Surrogate-model predictions

surrogate r2SCAN+rVV10 predicts that TaSb2(10-1) [C2/m]/Ni2Si(001) [Pnma] has a work of separation of 2.47 J/m².
surrogate r2SCAN+rVV10 predicts that Fm-3m NbN(100) on R-3m B(01-12) (remark: this method failed a lab check: work of separation) has a work of separation of 2.62 J/m².
surrogate r2SCAN+rVV10 gives Au(111) [Fm-3m]/Ta2C(10-10) [P-3m1] a work of separation of 4.47 J/m².
surrogate r2SCAN+rVV10 predicts that V3Sn(110) [Pm-3n]/AlGaAs2(100) [P-4m2] [zincblende (110)] (remark: this method failed a lab check: work of separation) has a work of separation of 3.57 J/m².
surrogate r2SCAN+rVV10 gives MoN(10-11) [P63mc]/Ag3Sn(100) [Pmmn] a work of separation of 2.07 J/m².
surrogate r2SCAN+rVV10 gives Fm-3m HfN(100) on Fm-3m CaTe(100) (remark: this method failed a lab check: work of separation) a work of separation of 0.72 J/m².
surrogate r2SCAN+rVV10 predicts that TaAs(001) [I41md]/Pt2Ge(10-10) [P-62m] has a work of separation of 4.49 J/m².
surrogate r2SCAN+rVV10 gives Ta2Ni(110) [I4/mcm]/Li(111) [Im-3m] a work of separation of 2.82 J/m².